Wherever a method is named below, the value is a machine-learned estimate of what it would give, not a calculation or measurement. Some random noise has been added.

Property: interface segregation energy (referenced to the dopant inside the semiconductor, negative if the best interface site attracts it); system: interstitial Pd at the interface of Si(001) with an overlayer of amorphous Zr0.6Tm0.4O1.54N0.17 (remark: an idealized interface; a learned potential made the glass); ML-predicted r2SCAN value: about -0.8 eV.
Based on ML-predicted HSE06, the complex binding energy (sum of the two neutral formation energies minus that of the neutral pair) for one Sn atom in place of a host Ge atom adjacent to a substitutional P atom in germanium is estimated at 0.62 eV.
For interstitial Ag directly beside the B-on-Ge substitution in Ge, the neutral binding energy (referenced to the two isolated neutral defects, positive if pairing is favoured) at the ML-predicted HSE06 level of theory is 0.6 eV.
The binding energy (neutral pair relative to its separate neutral parts, positive if bound) obtained with ML-predicted HSE06 for the Li_i defect and the Sc-on-Si substitution on neighbouring sites in silicon is about 1.76 eV.
